Output of a DFT surrogate (not calculations)

[ML-r2SCAN+rVV10 with HSE06 band edges] zircon-type CaCrO4 (110)/tetragonal BaS3 (100) interface, lattice match 2: valence band offset (film relative to the substrate) = -2.73 eV
[ML-r2SCAN with HSE06 band edges] TiC/diamond (110) stack (remark: this method failed a lab check): electron injection barrier = 4.32 eV
[ML-r2SCAN with hybrid band edges] 4H-SiC/a-Sr0.6Ti0.4O1.02N0.25 interface (remark: a learned potential made the glass; this method failed a lab check): conduction band offset (insulator relative to the semiconductor) = 0.03 eV
[ML-RPBE] hexagonal ScNiB3 (space group No. 187), (0001)-oriented surface: RPBE adsorption energy of C = 2.17 eV